Formula	Space group	Case	Functional	Remark	Result
Ni2Pt6Rh	C2/m	-	ML-r2SCAN meta-GGA	-	estimated band gap 0.0 eV
Al–O–N glass (45.9 at.% Al, 24.3 at.% O and 29.7 at.% N)	-	-	ML-r2SCAN+rVV10	a learned potential made the glass	density 3.1 g/cm³
AgInBaSi3	P-31m, no. 162	-	ML-r2SCAN meta-GGA	-	estimated band gap 0.0 eV
TiO2 (100) (P4_2/mnm) covered by tetragonal YSi2 (103)	-	-	ML-r2SCAN+rVV10 with HSE06 band edges	this method failed a lab check	electron barrier 0.5 eV
WMn2O4	Pnma, no. 62	point defect Vac_W^{0}, W-rich	ML-r2SCAN+U	-	formation energy 1.2 eV
monolayer ZrSe2/ZrSiTe interface	-	-	ML-r2SCAN+rVV10	-	unrelaxed work of separation 0.3 J/m²
Ag6Tl3HfRb3K4S10	Amm2, no. 38	-	ML-r2SCAN+rVV10	-	mean electron effective mass 0.6 m_e
Cu3AgBe2	Imm2	-	ML-r2SCAN meta-GGA	-	plasma frequency 7.0 eV